Within ML-r²SCAN, Zn2VP3 (Cmc21) is found to have a CBM effective mass of 1.00 m0. Within ML-r2SCAN+rVV10, C2Cl3I12La7 (R3) is found to have a shear elastic modulus of 12.0 GPa.